formula, symmetry, functional, least unscreened plasma energy over polarisations [eV]
Ga2PdSc, Pnma, ML-r2SCAN, 2.43
BiIn4Au3Sr2, P-4m2, ML-r2SCAN, 2.54
Sc6Zn4Si25Ru5, Amm2, ML-r2SCAN, 1.50
IrCe4O9, Fmmm, ML-r2SCAN, 0.32
Pd3BBi, Pm-3m, ML-r2SCAN, 4.68
BiRuMn, P4/nmm, ML-r2SCAN, 2.20
Ac8CN2, C2/m, ML-r2SCAN, 1.70
FeGaCa4Si2, Cccm, ML-r2SCAN, 0.81
InLa3Y2, R-3m, ML-r2SCAN, 2.30
Hf5LaCa4, P4/mmm, ML-r2SCAN, 1.18
BaSrMg2Ni4P4Pd4, P-4m2, ML-r2SCAN, 2.06
CoY13Sr4Ge6N2, Amm2, ML-r2SCAN, 0.91
Ca11Zn8Ag3Ge2, C2/m, ML-r2SCAN, 1.99
Cu2LuCrSi2, P-3m1, ML-r2SCAN, 2.51
ZnGa8Ag4, Pmm2, ML-r2SCAN, 5.00
Ni4NbP16, C2/c, ML-r2SCAN, 1.67
Sc4TaIr, R-3m, ML-r2SCAN, 2.16
SrPd2Ga, R-3m, ML-r2SCAN, 3.34
YNiGa2, Cmcm, ML-r2SCAN, 3.35
LaPt2WBa8, Cmmm, ML-r2SCAN, 1.42
Lu4MgGa2Cu4Ge11, P31m, ML-r2SCAN, 1.60
Nb4Cu3Si6Ag2, P6mm, ML-r2SCAN, 2.09
Fe3V8Ta4Hf3, R-3m, ML-r2SCAN, 2.42
GePdAsP, I4/mmm, ML-r2SCAN, 4.36